Rough figures, taken from calculations and perturbed at random

beta-Si3N4, complex formed by a Mg dopant on a Si site and a P dopant on a Si site by approximate HSE → binding energy for Mg_{Si}⁻ + P_{Si}⁺ → (Mg_{Si}–P_{Si})⁰ (isolated defects minus complex) 0.96 eV